Machine-learning estimates for possibly hypothetical materials (not first-principles results).

formula, space group, case, functional, remark, result
RbLaGdP2S7, "C2, No. 5", -, ML-r2SCAN+rVV10, -, CBM effective mass 6.4 mₑ
La2Pt4Ga3Al, P-4m2, -, ML-DFT (r2SCAN), -, E_f -1.10 eV/atom
Mo, -, single selenium impurity atom, ML-DFT (r2SCAN), -, dissolution energy from the elemental solute 1.50 eV
Y3InO6, "Pcca, No. 54", (101) face, ML-DFT (r2SCAN), -, meta-GGA (r2SCAN) adsorption energy for *H -0.26 eV
1L-PtTe2 in contact with Co(0001), -, -, ML-r2SCAN+rVV10, -, unrelaxed work of adhesion 1.52 J/m²
LiSi3As3, "Pbam, No. 55", (010) face, ML-DFT (r2SCAN), -, ionization potential (IP) 4.80 eV
amorphous (Bi2O3)0.399(PbO)0.601, -, -, ML-r2SCAN with HSE06's shift, a learned potential made the glass; this method failed a lab check, estimated optical band gap (Tauc) 2.84 eV
Tm2Be2GeO7, "P-42_1m, No. 113", -, ML-DFT (r2SCAN), 4f levels left out, estimated electronic band gap 5.29 eV